1. rhombohedral InCrF6(10-11) surface (R-3, no. 148), from the bulk band edges: ML-r²SCAN+U ionization potential 8.8 eV
2. monoclinic BaGa2TiO6(20-1) surface (C2/c, no. 15), from the bulk band edges: ML-r²SCAN ionization potential 6.8 eV
3. Si2O3 (P6/mmm), (11-21) surface, from the bulk band edges: ML-HSE ionization potential 7.2 eV
4. monoclinic BaCaFeF7(001) surface (P2/c, no. 13), from the bulk band edges: ML-r²SCAN+U ionization potential 7.4 eV